Predictions of a model fitted to DFT for real and hypothetical materials (not calculations)

Calculations on the Ge₀.₇₁₈₇₅Si₀.₂₈₁₂₅–Ge₀.₆₂₅Si₀.₃₇₅ heterointerface, coherently strained to (110)-oriented Si₀.₅Ge₀.₅ with ML-HSE06 + SOC (remark: this method failed a lab check) yield an electron barrier from the first layer into the second of -0.02 eV. With ML-r2SCAN, we obtain for an amorphous SiO₂/HfO₂ gate stack with 75% Ba–25% Yb oxide dipole layer (remark: a learned potential made the glass; this method failed a lab check; the HfO2 is largely crystalline) a threshold shift of -1.164 V. Calculations on amorphous Sb₂₃Si₃₇Te₄₀ with ML-r²SCAN+D3 (remark: a learned potential made the glass) yield a predicted gap without tail states of 1.12 eV. With ML-r²SCAN+rVV10, we obtain for amorphous Al₀.₈₈Zr₀.₀₇Ca₀.₀₅O₀.₆₀₄N₀.₆₀₄ (remark: a learned potential made the glass) a Young's modulus of 183 GPa. With ML-r2SCAN, we obtain for As2 Cs1 Cu3 Rb2 (0001) (R3̄m, no. 166) an adsorption energy of H2O by r2SCAN of -0.48 eV. With ML-r²SCAN+rVV10, we obtain for Al1 I1 O1 (P4/nmm, no. 129) a bulk modulus of 36.5 GPa. With ML-r2SCAN, we obtain for Li in Mo at 400 K a free energy of segregation to grain boundaries of -0.60 eV. Calculations on B1 O3 Rh1 (100) (Pnma, no. 62) (from the bulk band edges) with ML-HSE06 yield an ionization energy of 7.33 eV.